At the ML-DFT-r2SCAN level, AlTa₄Li₃C₃N₄ in Pm shows a bulk modulus of 223 GPa. According to ML-DFT-r2SCAN, Ti₄Ge₂Pb₂O₁₁ in P1 has a bulk modulus of 45.0 GPa. At the ML-r2SCAN+rVV10 level, AgFr₂Sb₃Te₉ in P-3m1 shows a bulk modulus of 32.9 GPa. According to ML-r2SCAN+rVV10, SiH₂O₂F₂·HF in P2₁ has a bulk modulus of 22.6 GPa.